Estimated by a model fitted to DFT

## orthorhombic Sr₃As₄ (010) with a cubic TmAu (110) overlayer
ML-r2SCAN+rVV10 results
remark: this method failed a lab check: work of separation
interface separation energy: 1.41 J m-2

## Pnma HfSi(110) on Fm-3m Cu(110)
ML-r2SCAN+rVV10 results
interface separation energy: 3.21 J m-2

## P-3m1 Ti2O(0001) on P3121 GeO2(10-10)
ML-r2SCAN+rVV10 results
remark: this method failed a lab check: work of separation
interface separation energy: 5.2 J m-2

## hexagonal TiB₂ (0001) with an orthorhombic HfTe₅ (010) overlayer
ML-r2SCAN+rVV10 results
interface separation energy: 2.44 J m-2

## trigonal CaZn₂As₂ (0001) with an α-Ta (111) overlayer
ML-r2SCAN+rVV10 results
remark: this method failed a lab check: work of separation
interface separation energy: 2.89 J m-2

## P42/mnm RuO2(101) on Fm-3m Pd(100)
ML-r2SCAN+rVV10 results
interface separation energy: 2.32 J m-2

## trigonal TiTe₂ (0001) with a bcc Li (100) overlayer
ML-r2SCAN+rVV10 results
interface separation energy: 1.56 J m-2

## Fm-3m Yb(111) on Fm-3m BaF2(111)
ML-r2SCAN+rVV10 results
remark: this method failed a lab check: work of separation
interface separation energy: 0.57 J m-2

## P-6m2 MoP(10-10) on I4/mmm CaO2(001)
ML-r2SCAN+rVV10 results
remark: this method failed a lab check: work of separation
interface separation energy: 3.99 J m-2

## tetragonal BaTe₃ (100) with a trigonal Ni₂In₃ (101̄0) overlayer
ML-r2SCAN+rVV10 results
remark: this method failed a lab check: work of separation
interface separation energy: 1.43 J m-2

## orthorhombic ThSe₂ (001) with a tetragonal WSi₂ (001) overlayer
ML-r2SCAN+rVV10 results
remark: this method failed a lab check: work of separation
interface separation energy: 1.43 J m-2

## tetragonal InBi (001) with a face-centered cubic Ag (110) overlayer
ML-r2SCAN+rVV10 results
interface separation energy: 1.05 J m-2

## rhombohedral LaAlO₃ (112̄0) with a zircon-type YVO₄ (110) overlayer
ML-r2SCAN+rVV10 results
interface separation energy: 1.82 J m-2

## P42/n Nb3Si(110) on Pm-3m NdZn(110)
ML-r2SCAN+rVV10 results
interface separation energy: 2.98 J m-2

## orthorhombic Zr₂Se (010) with a hexagonal Ti (101̄0) overlayer
ML-r2SCAN+rVV10 results
interface separation energy: 3.33 J m-2

## tetragonal TaO₂ (100) with an orthorhombic ZrPtGe (001) overlayer
ML-r2SCAN+rVV10 results
interface separation energy: 1.51 J m-2

## I4/mmm In(001) on Fm-3m Rh2P(110)
ML-r2SCAN+rVV10 results
interface separation energy: 2.56 J m-2

## cubic Ar (110) with an orthorhombic CuSbS₂ (001) overlayer
ML-r2SCAN+rVV10 results
interface separation energy: 0.15 J m-2

## rhombohedral B (101̄1) with an orthorhombic YSi (010) overlayer
ML-r2SCAN+rVV10 results
remark: this method failed a lab check: work of separation
interface separation energy: 3.14 J m-2

## rutile RuO₂ (110) with a tetragonal Ti₄O₅ (101) overlayer
ML-r2SCAN+rVV10 results
interface separation energy: 5.01 J m-2

## tetragonal TiAl (101) with a cubic YH₂ (110) overlayer
ML-r2SCAN+rVV10 results
interface separation energy: 2.09 J m-2

## Ni (111)/zircon-structured YVO₄ (110) stack
ML-r2SCAN+rVV10 results
remark: this method failed a lab check: a work of adhesion's change between two substrates
work of interfacial separation per unit area: 1.16 J m-2

## perovskite LaLuO₃ (100) with a hexagonal Zr (0001) overlayer
ML-r2SCAN+rVV10 results
remark: this method failed a lab check: work of separation
interface separation energy: 2.18 J m-2

## orthorhombic RbO (001) with a hexagonal Ba₄Ta₂O₉ (101̄0) overlayer
ML-r2SCAN+rVV10 results
interface separation energy: 0.54 J m-2